C₂₀H₃₁N₈O₁₁Nb₃Zn₂ (P1) by ML-r²SCAN+rVV10 -> modulus of rigidity (G) 8 GPa
β-Al₀.₅In₀.₂₅Ga₁.₂₅O₃/β-AlGaO₃, (010) orientation, at the in-plane lattice constant of β-Al₀.₅Ga₁.₅O₃ by an ML model of a dielectric-dependent hybrid + SOC (remark: this method failed a lab check) -> conduction band offset E_c(β-AlGaO₃) − E_c(β-Al₀.₅In₀.₂₅Ga₁.₂₅O₃) 0.9 eV
Cs5K3F8 (R-3m) by ML-DFT (r2SCAN) -> hole eff. mass 2.8 mₑ
Pt₂Ir₂V (Cmcm) by ML-DFT (r2SCAN) -> predicted energy gap 0.0 eV
GaNb₃₆Si₂₃ (Pmm2) by ML-DFT (r2SCAN) -> plasma frequency ω_p 2.4 eV
Mg₄P₆N₁₂S (I4̄3m), C_N, at the allowed chemical potentials that minimize its formation energy by ML-r²SCAN with HSE06 band edges (remark: further charges may be stable) -> defect formation energy at mid-gap 1.9 eV
Mg₄SrO₅ (Cmcm), (010) slab by ML-DFT (r2SCAN) -> VBM depth below vacuum 4.3 eV
amorphous SiAlOxNy (Si:Al = 77:23, O:N = 43:57) by ML-r²SCAN+rVV10 (remark: a learned potential made the glass) -> ΔE_form -1.9 eV per atom